ML estimates for real and hypothetical materials

We ran ML-r2SCAN+U on Na8Mn5O10 [P321] and found that its volume is 12.8 Å³ per atom.

We ran ML-DFT-r2SCAN on Hf4 Mg1 Zn1 [No. 123] and found that its Poisson ratio is 0.269.

When Cs1 Dy2 K1 O16 S4 [No. 44] is calculated with ML-r2SCAN shifted to the HSE06 gap, the onset of direct absorption at 1 per μm is 7.82 eV.

When MgTiGa2Si2Au3 [P-3m1] is calculated with ML-DFT-r2SCAN, the sunlight absorbed by an opaque piece is 42.5 %.

We ran ML-r2SCAN with spin–orbit coupling on C13H10Cl2O6S [P-1] and found that its r2SCAN gap with the coupling is 3.05 eV.

We ran ML-r2SCAN+U on TaFeO4 [P21/c] and found that its vibrational free energy (600 K) is -42 meV/atom.

We ran ML-DFT-r2SCAN on Cu1 Ga2 In3 Rh3 [No. 189] and found that its rms Fermi velocity is 6.13 ×10⁵ m/s.

When As5 F27 Mg1 Tl6 [No. 166] is calculated with ML-r2SCAN+rVV10 and r2SCAN, the electron polaron binding is 246 meV.

When Ag1 Ru3 Zr4 [No. 47] is calculated with ML-DFT-r2SCAN, the width of hyperbolic range is 0.000 eV.

When Mg8O2Ge [C2/m] is calculated with ML-DFT-r2SCAN, the interband ε2 (0.5 eV) is 49.

When Co1 Fe1 P4 Sr4 [No. 176] is calculated with ML-DFT-r2SCAN, the lead of parallel spins over the best other order is -45 meV per magnetic atom.

We ran ML-r2SCAN+rVV10 on CsHoS2 [R-3m] (at 300 K) and found that its lattice thermal diffusivity is 3.02 mm²/s.

When Ba1 Nb2 O4 [No. 60] is calculated with ML-DFT-r2SCAN, the highest polar longitudinal frequency is 706 cm-1.

We ran ML-r2SCAN+U shifted to the HSE06 gap on Fe2 O8 Ra3 Y1 [No. 164] and found that its direct absorption at 589 nm is 3.1 per μm.

We ran ML-DFT-r2SCAN on Co9 Cr1 Ir15 Pt2 Si1 [No. 17] and found that its reflectance (550 nm) is 67.6 %.

When Al2 Ba1 Ge2 Ti4 V1 [No. 8] is calculated with ML-DFT-r2SCAN, the least unscreened plasma energy over polarisations is 1.15 eV.